Surrogate-model predictions

Crystal; Functional; Remark; Work of separation [J/m²]
Pm-3m TmIn3(110) on Pnma Pd3B(001); ML-estimated r2SCAN+rVV10; -; 2.79
Fm-3m Rh2P(111) on Cmcm YSi(111); ML-estimated r2SCAN+rVV10; -; 2.86
CaS(100) with a BaMg2Bi2(0001) overlayer; ML-estimated r2SCAN+rVV10; -; 0.77
ZrSi(001) with a NbAs(001) overlayer; ML-estimated r2SCAN+rVV10; -; 3.71
P6/mmm MgB2(10-11) on Pm-3m NdCd(110); ML-estimated r2SCAN+rVV10; -; 2.12
zinc-blende BN(110) with a Cs2TeCl6(111) overlayer; ML-estimated r2SCAN+rVV10; -; 0.28
I4/mmm TiH2(101) on R-3c TeO3(01-12); ML-estimated r2SCAN+rVV10; this method failed a lab check: work of separation; 5.54
Nb3S4(10-10) with a MnBi(10-10) overlayer; ML-estimated r2SCAN+rVV10; -; 1.07
Pnma Ca2Si(100) on P21/m HfS3(001); ML-estimated r2SCAN+rVV10; -; 1.16
TiAl(101) on PdSi(011) (MnP structure); ML-estimated r2SCAN+rVV10; this method has passed no lab check, and failed one on pairs that react; 2.96
P63/mmc Be(10-11) on Fm-3m LaH2(111); ML-estimated r2SCAN+rVV10; -; 1.87
BaHI(001) with a TlErS2(0001) overlayer; ML-estimated r2SCAN+rVV10; -; 0.14
Pna21 ZnCl2(100) on Imm2 SrSi6N8(110); ML-estimated r2SCAN+rVV10; -; 1.78
Pd3P2S8(0001) with a NbSe2(0001) overlayer; ML-estimated r2SCAN+rVV10; this method failed a lab check: work of separation; 0.15
NbGe2(0001) with a Ti2GaN(0001) overlayer; ML-estimated r2SCAN+rVV10; -; 5.47
Ba2ZnAs2(010) with a BaNb7O9(001) overlayer; ML-estimated r2SCAN+rVV10; this method failed a lab check: work of separation; 0.82
Na(110) on Ta2O5(111) (B-type pentoxide structure); ML-estimated r2SCAN+rVV10; this method failed a lab check: a work of adhesion's change between two substrates; 1
KH(110) with an YGe(010) overlayer; ML-estimated r2SCAN+rVV10; this method failed a lab check: work of separation; 0.79
MnS(100) with a PmPo(100) overlayer; ML-estimated r2SCAN+rVV10; this method failed a lab check: work of separation; 0.91
I4/mcm Fe2B(001) on I4/mmm TiGa3(001); ML-estimated r2SCAN+rVV10; -; 4.42
YCuS2(101) with an YGe3(010) overlayer; ML-estimated r2SCAN+rVV10; this method failed a lab check: work of separation; 1.7
P6/mmm ThNi2(0001) on I4/mmm Pt2Si(101); ML-estimated r2SCAN+rVV10; -; 4.36
CoCr2O4(110) with a CsBr(110) overlayer; ML-estimated r2SCAN+rVV10; -; 0.54
Fm-3m Au(111) on Pm-3m LuPd(110); ML-estimated r2SCAN+rVV10; -; 2.89